Learned estimates of DFT results for known or invented materials (not calculations)

With ML-DFT-r2SCAN, we obtain for Cu₃Nb₄Y₆O₁₅ (F4̄3m, #216) a bulk modulus B of 155 GPa. Calculations on CuPdSrAs₂ (I4̄m2, #119) with ML-DFT-r2SCAN yield a bulk modulus B of 82 GPa. Calculations on TiInMnS₃ (Cmcm, #63) with ML-DFT-r2SCAN yield a bulk modulus B of 40 GPa. Calculations on Ni₂SbBi₂ (P3̄, #147) with ML-r2SCAN+rVV10 yield a bulk modulus B of 70 GPa. Calculations on Sr2Ag2Pb3 (C2/m) with ML-DFT-r2SCAN yield a bulk modulus B of 41 GPa. With ML-DFT-r2SCAN, we obtain for Rh₂IrGa₂Al₂Mn (P4/mmm, #123) a bulk modulus B of 180 GPa. Calculations on CsUVO6 (P21/c) with ML-DFT-r2SCAN yield a bulk modulus B of 33 GPa. Calculations on Be₃RuCo₄GeSi (R3m, #160) with ML-DFT-r2SCAN yield a bulk modulus B of 232 GPa.